- ThOs2SiC (P-3m1): ML-DFT-r2SCAN compression modulus 227 GPa
- B2 YAg (111)/perovskite CaSnO3 (100) junction: ML-r²SCAN+rVV10 (remark: this method failed a lab check) ideal work of separation (W_sep) 3.51 J/m²